Q: What does ML-r2SCAN give for the (130) surface of Nb6ZnIn (Cm)?
A: The work function is 4.00 eV.